Machine-learning estimates, not calculations

Compound & Method & Remark & Work of separation [J/m2] \\
\hline
tetragonal CuGaS2(110)/rhombohedral BiAlO3(11-20) junction & surrogate r2SCAN+rVV10 & - & 1.34 \\
Ta(110) on OsB2(210) & surrogate r2SCAN+rVV10 & this method has passed no lab check, and failed one on pairs that react & 5.02 \\
rhombohedral SmSI(0001)/orthorhombic ZnSb(010) junction & surrogate r2SCAN+rVV10 & - & 0.2 \\
D03 Fe3Si(111)/cubic NiAl(110) junction & surrogate r2SCAN+rVV10 & - & 2.99 \\
orthorhombic LaGaO3(001)/palmierite-type Sr3V2O8(01-12) junction & surrogate r2SCAN+rVV10 & - & 1.17 \\
rutile-type RuO2(100)/cubic TiRu(111) junction & surrogate r2SCAN+rVV10 & - & 4.93 \\
cubic HfRu(110)/orthorhombic WTe2(001) junction & surrogate r2SCAN+rVV10 & - & 1.64 \\
hexagonal YCu5(0001)/cubic SnTe(111) junction & surrogate r2SCAN+rVV10 & this method failed a lab check: work of separation & 1.72 \\